# Machine-learning estimates for known or invented materials (not first-principles results)

[ML-r2SCAN+U] copper nickel oxide (Cu2NiO3) in Cmmm, No. 65: energy of formation = -0.89 eV per atom